Output of a DFT surrogate for materials that may not exist:

When BaEr2Ga2O7 (No. 150) is calculated with ML-DFT-r2SCAN, the bulk modulus B0 is 130 GPa.
We ran ML-r²SCAN+rVV10 with HSE06 band edges on the Ag(111)–SnO2(101) (rutile type) interface and found that its ΦBn is -0.10 eV.
When Co6B (No. 108) is calculated with ML-DFT-r2SCAN, the predicted band gap is 0.00 eV.
When Se-Ge-Te-Ga glass (19 at.% Ge, 17 at.% Te and 14 at.% Ga, balance Se) is calculated with ML-r²SCAN+D3 (remark: a learned potential made the glass), the ΔEf is -0.25 eV per atom.